Machine-learning estimates for real and hypothetical materials (not simulated directly)

| compound | symmetry | functional | highest plasma frequency [eV] |
|---|---|---|---|
| CrNi$_{3}$Ge$_{7}$Pd | P1, no. 1 | ML-r²SCAN | 3.3 |